Estimates for ideal, clean interfaces

* monoclinic Ta2O5(100)/rhombohedral MoS2(0001) interface: ML-predicted r2SCAN+rVV10 interface separation energy 0.39 J m-2
* β′-TaRu(110)/tetragonal TiAl(101) interface: ML-predicted r2SCAN+rVV10 interface separation energy 4.22 J m-2
* orthorhombic Sr2Si(001)/trigonal Sm2O2S(01-11) interface: ML-predicted r2SCAN+rVV10 interface separation energy 0.82 J m-2
* Fm-3m Co2FeAl(100) on Pnma Ni3B(001): ML-predicted r2SCAN+rVV10 interface separation energy 4.64 J m-2
* cubic CoSi2(111)/orthorhombic Nb2B3(010) interface: ML-predicted r2SCAN+rVV10 interface separation energy 4.1 J m-2
* hexagonal MnBi(10-10)/trigonal SrMg2N2(10-11) interface: ML-predicted r2SCAN+rVV10 (remark: this method failed a lab check: work of separation) interface separation energy 0.74 J m-2
* I4/mmm WSi2(101) on P-62m Pd2Si(0001): ML-predicted r2SCAN+rVV10 interface separation energy 3.16 J m-2
* hexagonal Ti3Se4(10-10)/cubic LaMg(110) interface: ML-predicted r2SCAN+rVV10 interface separation energy 1.62 J m-2
* cubic LaPb3(110)/hexagonal NbN(10-12) interface: ML-predicted r2SCAN+rVV10 interface separation energy 2.36 J m-2
* Pm-3m PdCu3(110) on P63/mmc Mg(10-11): ML-predicted r2SCAN+rVV10 interface separation energy 2.84 J m-2
* monoclinic ZrTe3(001)/rhombohedral Pd20Te7(01-12) interface: ML-predicted r2SCAN+rVV10 interface separation energy 0.95 J m-2
* trigonal SiO2(10-10)/rhombohedral LiCoO2(0001) interface: ML-predicted r2SCAN+rVV10 interface separation energy 1.42 J m-2
* orthorhombic Cu2GeTe3(010)/hexagonal MoSe2(0001) interface: ML-predicted r2SCAN+rVV10 (remark: this method failed a lab check: work of separation) interface separation energy 0.28 J m-2
* monoclinic Co2Al9(011)/hexagonal MoTe2(0001) interface: ML-predicted r2SCAN+rVV10 (remark: this method failed a lab check: work of separation) interface separation energy 0.78 J m-2
* cubic NdB6(111)/rhombohedral B13C2(01-12) interface: ML-predicted r2SCAN+rVV10 interface separation energy 2.95 J m-2
* Cmcm NiB(010) on Fd-3m ZnAl2O4(100): ML-predicted r2SCAN+rVV10 (remark: this method failed a lab check: work of separation) interface separation energy 1.17 J m-2